Estimates for ideal, clean interfaces

P-6m2 WC(10-10) on Fd-3m C(110); surrogate r2SCAN+rVV10 (remark: this method failed a lab check: work of separation); separation work 3.69 J/m^2
P6_3/mcm Nb5N6(0001)/Pnma gadolinium orthogallate (110) stack; surrogate r2SCAN+rVV10 (remark: this method failed a lab check: work of separation); separation work 2.81 J/m^2
dinickel silicide (101) (Co2Si structure)/thallium(0001) interface; surrogate r2SCAN+rVV10 (remark: this method has passed no lab check, and failed one on pairs that react); ideal work of separation (W_sep) 1.7 J/m^2
Cmcm CaTi2O4(001)/P6_3mc magnesium telluride (10-10) stack; surrogate r2SCAN+rVV10 (remark: this method failed a lab check: work of separation); separation work 0.95 J/m^2
Pm-3n niobium-tin(110)/Pca2_1 zirconia(110) stack; surrogate r2SCAN+rVV10 (remark: this method failed a lab check: work of separation); separation work 2.51 J/m^2
Pm-3m BaNbO3(111)/P-3m1 CaCd2As2(0001) stack; surrogate r2SCAN+rVV10 (remark: this method failed a lab check: work of separation); separation work 1.42 J/m^2
I4/mmm TiGa3(101) on R-3m Bi(01-12); surrogate r2SCAN+rVV10; separation work 1.49 J/m^2
P-421c Pd4Se(110) on I4/mmm NbGa3(001); surrogate r2SCAN+rVV10; separation work 3.51 J/m^2
P63/mmc Hf(10-11) on Fm-3m Co(111); surrogate r2SCAN+rVV10; separation work 4.37 J/m^2
Pm-3m FeNi3(111)/F-43m gallium antimonide (110) stack; surrogate r2SCAN+rVV10 (remark: this method failed a lab check: work of separation); separation work 2.17 J/m^2
Rh(001) on CdF2(111) (fluorite structure); surrogate r2SCAN+rVV10 (remark: this method failed a lab check: a work of adhesion's change between two substrates); ideal work of separation (W_sep) 0.96 J/m^2
Pm-3m ScPt3(111)/P6_3/mmc vanadium aluminum carbide (0001) stack; surrogate r2SCAN+rVV10; separation work 5.48 J/m^2
P6_3mc aluminum nitride (11-20)/P2_1/c strontium pyroborate (101) stack; surrogate r2SCAN+rVV10; separation work 1.22 J/m^2
P6_3/mmc zinc(0001)/Cmcm tantalum(V) nitride (110) stack; surrogate r2SCAN+rVV10 (remark: this method failed a lab check: work of separation); separation work 0.88 J/m^2
Pnma ThS2(001) on R-3c Fe2O3(0001); surrogate r2SCAN+rVV10; separation work 1.6 J/m^2
R3m Sb2TeSe2(0001)/Fm-3m SnF3(111) stack; surrogate r2SCAN+rVV10; separation work 0.18 J/m^2